Surrogate-model predictions

According to surrogate r2SCAN+rVV10, hexagonal HfB2 (0001)/cubic TmIn3 (100) has an interface separation energy of 3.51 J/m².

According to surrogate r2SCAN+rVV10, cubic Co2FeAl (100)/cubic NdSb (100) has an interface separation energy of 2.4 J/m².

At the surrogate r2SCAN+rVV10 level, I4/mcm Fe2B(001) on I4/m Ti5Te4(110) shows an interface separation energy of 2.1 J/m².

At the surrogate r2SCAN+rVV10 level, cubic HoMg (110)/hexagonal YSi2 (10-10) shows an interface separation energy of 2.29 J/m².

According to surrogate r2SCAN+rVV10, Pm-3m MgPd(100) on R-3c Zr3O(10-11) has an interface separation energy of 3.72 J/m².

According to surrogate r2SCAN+rVV10, Fm-3m LaMg3(111) on I4/mcm CsN3(110) (remark: this method failed a lab check: work of separation) has an interface separation energy of 0.5 J/m².

According to surrogate r2SCAN+rVV10, hexagonal WS2 (0001)/rhombohedral MgPdF6 (01-12) has an interface separation energy of 0.29 J/m².

At the surrogate r2SCAN+rVV10 level, tetragonal Zr9S2 (001)/SiO2 (001) [I-42d] (remark: this method failed a lab check: work of separation) shows an interface separation energy of 3.26 J/m².

At the surrogate r2SCAN+rVV10 level, the Co2Si-structured Ni2Si (100)/Ru (0001) interface (remark: this method has passed no lab check, and failed one on pairs that react) shows a work of interfacial separation per unit area of 4.38 J/m².

According to surrogate r2SCAN+rVV10, Be(0001) on CaTiO3(001) (orthorhombic perovskite structure) (remark: this method failed a lab check: a work of adhesion's change between two substrates) has a work of interfacial separation per unit area of 1.07 J/m².

At the surrogate r2SCAN+rVV10 level, I-42d CuGaSe2(110) on I-42d ZnGeP2(110) shows an interface separation energy of 1.55 J/m².

According to surrogate r2SCAN+rVV10, cubic Cr (111)/hexagonal NbSe2 (0001) has an interface separation energy of 2.46 J/m².

According to surrogate r2SCAN+rVV10, cubic LiF (100)/hexagonal MnTe (10-12) has an interface separation energy of 0.3 J/m².

According to surrogate r2SCAN+rVV10, cubic LiGa (110)/monoclinic BaBiO3 (10-1) (remark: this method failed a lab check: work of separation) has an interface separation energy of 2.71 J/m².

At the surrogate r2SCAN+rVV10 level, R-3 ScCl3(0001) on P63mc GaN(0001)B shows an interface separation energy of 0.33 J/m².

At the surrogate r2SCAN+rVV10 level, P63/mcm Y5Ge3(10-10) on Pm-3m RuAl(100) shows an interface separation energy of 4.34 J/m².